Estimates from a network trained on simulations for real and hypothetical materials (not calculations):

| crystal | symmetry | system | method | remark | result |
|---|---|---|---|---|---|
| amorphous Hf75Al25 oxynitride with 35% N | - | - | ML-r2SCAN+rVV10 | a learned potential made the glass | mass density 8.65 g/cm^3 |
| In$_x$Al$_{1-x}$P (x = 0.75)/AlAs on AlAs$_{0.875}$Sb$_{0.125}$(001) | - | - | ML-HSE06 + SOC | this method failed a lab check | band offset CBM(second layer) − CBM(first layer) -0.03 eV |
| film of hexagonal Nb$_3$S$_4$(10$\bar{1}$0) on cubic antiperovskite Ca$_3$PN(110) | - | - | ML-r2SCAN+rVV10 | this method failed a lab check | ideal work of separation 1.71 J/m^2 |
| As1 Li1 Zn1 | No. 216 | - | ML-r2SCAN meta-GGA | - | estimated band gap 1.15 eV |
| Hf6PtBi2 | P-62m | - | ML-r2SCAN meta-GGA | - | K$_0$ 128 GPa |
| Sr6Te15P2Pb4 | C2/c | - | ML-r2SCAN+rVV10 | - | shear modulus of elasticity 12.4 GPa |
| Ba3 Cs3 Dy3 S5 Se4 | No. 2 | - | ML-r2SCAN and r2SCAN+rVV10 | - | electronic contribution to the dielectric constant 4.67 |
| Ag(111)–B-ended ReB$_2$(0001) interface | - | - | ML-r2SCAN+rVV10 | this method failed a lab check | ideal work of separation 1.65 J/m^2 |
| In4 S1 Te5 | No. 58 | (011) surface | ML-r2SCAN+rVV10 | - | surface energy 0.35 J/m^2 |
| La4Pt3Au | Pmm2 | - | ML-r2SCAN meta-GGA | - | estimated band gap 0.00 eV |
| amorphous GeO$_2$-Ga$_2$O$_3$ (molar ratio 72.6:27.4) | - | - | ML-r2SCAN meta-GGA | a learned potential made the glass | static dielectric constant 8.5 |
| CsRbAu2 | R-3m | Ca on Rb's site | ML-r2SCAN with HSE06 band edges | further charges may be stable | transition level ε(+1/0) measured from the VBM 1.40 eV |
| Cr2 Pt8 V1 | No. 71 | - | ML-r2SCAN meta-GGA | - | K$_0$ 231 GPa |
| Ca1 O7 Si2 Zn2 | No. 63 | - | ML-r2SCAN+rVV10 | - | shear modulus of elasticity 33.3 GPa |
| Ag4 Ca3 In7 | No. 12 | (10$\bar{1}$) surface | ML-r2SCAN meta-GGA | - | surface energy 0.72 J/m^2 |
| Br1 O2 Rb2 | No. 12 | C at the O position | ML-r2SCAN+rVV10 with HSE06 band edges | further charges may be stable | transition level ε(+1/0) measured from the VBM 1.15 eV |
| amorphous SiO2/HfO2 with an oxide layer of 75% La and 25% P | - | - | ML-r2SCAN meta-GGA | a learned potential made the glass; this method failed a lab check; the HfO2 is largely crystalline | ΔV$_T$ -0.558 V |
| film of orthorhombic FeAl$_6$(100) on pyrite-type PdAs$_2$(110) | - | - | ML-r2SCAN+rVV10 | this method failed a lab check | ideal work of separation 2.34 J/m^2 |
| S6 Ti23 | No. 225 | - | ML-r2SCAN meta-GGA | - | estimated band gap 0.00 eV |
| La2 Se1 Sn1 | No. 123 | (100) surface | an ML model of the study of adsorption in HSE06+D4 (starting from r2SCAN's structures) | - | HSE06+D4 adsorption energy of hydrogen -0.23 eV |
| orthorhombic Ca$_2$SnO$_4$(010)/Ge$_2$Bi$_2$S$_5$(0001) [P$\bar{3}$m1] interface | - | - | ML-r2SCAN+rVV10 with HSE06 band edges | - | band offset VBM(film) − VBM(substrate) -1.42 eV |
| O4 S1 V1 | No. 109 | - | ML-r2SCAN+U | - | estimated band gap 1.38 eV |
| Ti$_5$Si$_3$ on a β-Ga$_2$O$_3$(100) substrate | - | - | ML-r2SCAN meta-GGA | - | specific interfacial energy -1.64 J/m^2 |
| YMgZn3Ga3Fe2 | P-4 | - | ML-r2SCAN meta-GGA | - | K$_0$ 84 GPa |
| crystalline Hf$_3$TaC$_4$ on amorphous ZrO$_2$, with 4.5 interfacial O atoms per nm² | - | - | ML-r2SCAN meta-GGA | a learned potential made the glass | rigid work of separation 4.10 J/m^2 |
| Cl6 Mo1 Rb2 | No. 12 | - | ML-r2SCAN+U+rVV10 | - | electron band mass 4.5 m₀ |
| PbHf$_x$Ge$_{1-x}$O$_3$ (x = 0.75)/CaHf$_x$Sn$_{1-x}$O$_3$ (x = 0.75) on La$_{0.5}$Bi$_{0.5}$Al$_{0.25}$In$_{0.75}$O$_3$(001) | - | - | an ML model of a dielectric-dependent hybrid + SOC | this method failed a lab check | band offset CBM(second layer) − CBM(first layer) 2.10 eV |
| amorphous SnO$_2$-SiO$_2$-B$_2$O$_3$ (molar ratio 57.9:40.6:1.5) | - | - | ML-r2SCAN+rVV10 | a learned potential made the glass | E$_{form}$ -2.18 eV per atom |
| Ta1 Ti5 | No. 8 | (001) surface | ML-r2SCAN meta-GGA | - | vacuum work function 3.77 eV |
| Mg3 N1 Ru1 | No. 63 | - | ML-r2SCAN meta-GGA | - | estimated band gap 0.00 eV |
| Cu1 O2 Zn1 | No. 88 | - | ML-r2SCAN+U | - | estimated band gap 1.35 eV |
| PbHf$_x$Ti$_{1-x}$O$_3$ (x = 0.25)/KTaO$_3$ on SrTiO$_3$(001) | - | - | an ML model of a dielectric-dependent hybrid + SOC | this method failed a lab check | band offset CBM(second layer) − CBM(first layer) 0.18 eV |